ML-r2SCAN+rVV10 gives ZnGaAlO3Se [P1, No. 1] a bulk over shear modulus of 2.2.
ML-r2SCAN+D4 predicts that HfGeBiSbTe6 [R-3m, No. 166] has a volume of 33 Å³ per atom.
ML-r2SCAN predicts that Ti3Rh2Ga3 [P-62m, No. 189] has a Poisson ratio of 0.30.
ML-r2SCAN gives Mg3Ni2RhAl3 [P-62m] a reflectance (650 nm) of 59 %.
ML-r2SCAN predicts that ScPt6Cu5 [P2/m, No. 10] has a states at the Fermi level of 0.43 per eV per atom.
ML-r2SCAN gives the (10-17) surface of Sc6Co3O [R-3m] a tensile surface stress averaged over directions of 1.0 N/m.
ML-r2SCAN predicts that SrMgO2 [Cmcm, No. 63] (T = 300 K) has a median free path (heat carriers) of 20 nm.
ML-r2SCAN+rVV10 predicts that Ti9Zn2As16 [C2, No. 5] has a volume of 17 Å³ per atom.